Neural-network predictions for real and hypothetical materials (not simulated directly)

Compound  Symmetry  Theory  Bulk modulus [GPa]
Hg2Ta2O7  P-1, No. 2  ML-r²SCAN  92
Ni4Ga11MgSe2  P4/mmm, No. 123  ML-r²SCAN  69
BaLa2CuSe2S2  C2/m  ML-r2SCAN+rVV10  60
Pd9Zn2Sb  P4/mmm, No. 123  ML-r²SCAN  168
GeBiAs3S4  P-3, No. 147  ML-r2SCAN+rVV10  23.4
Y11CoC8  P2/m, No. 10  ML-r²SCAN  81
SrNp2CuSi6Ni3  P-1, No. 2  ML-r²SCAN  109
In3RhAu  Fdd2, No. 43  ML-r²SCAN  97
Be19SiGeN10O4  Pmmn, No. 59  ML-r²SCAN  198
YGaTe2  R-3m, No. 166  ML-r²SCAN  34.0
magnesium molybdate  P2/c, No. 13  ML-r2SCAN+U+rVV10  135
LaHf8In3  P4/mmm, No. 123  ML-r²SCAN  91
BeY2SiO6  P21/c, No. 14  ML-r²SCAN  198
Y2NiAl8  P4/mmm, No. 123  ML-r²SCAN  91
La5B2O2N4  C2/m, No. 12  ML-r²SCAN  136
Nb14GaCu10Ag7Au  R3, No. 146  ML-r²SCAN  155
NaNb4O6  Pmmm, No. 47  ML-r²SCAN  200
CdMnO2  P3121  ML-r2SCAN+U  106
Nb7Cu3  C2/m  ML-r²SCAN  172
Ni47In16As  I4/mmm, No. 139  ML-r²SCAN  171
Pd6CuTe  Fm-3m  ML-r²SCAN  162
Ag3Hg(AsSe4)Te  P213  ML-r²SCAN  33.0
Nb42Zn3In9Co4Ni2  P3m1, No. 156  ML-PBEsol  171
ordered Sb2S1.5Se1.5  R3m, No. 160  ML-r2SCAN+rVV10  33.8
Mg8AgAu2  Immm, No. 71  ML-r²SCAN  59
ZrTi4Nb3As4N4  P-3m1  ML-r²SCAN  197
Mo16Co31Rh  Fmm2, No. 42  ML-PBEsol  280
CsRb2Ag3Br6  R3, No. 146  ML-r2SCAN+rVV10  20.0
GaHf2GeTe2  P-3m1, No. 164  ML-r2SCAN+rVV10  51.4
ordered SrMg0.5Zn0.5I4  I-4, No. 82  ML-r2SCAN+rVV10  20.0
SrSnO  P-1, No. 2  ML-r²SCAN  44.5
V2RhGa  I4/mmm  ML-r²SCAN  183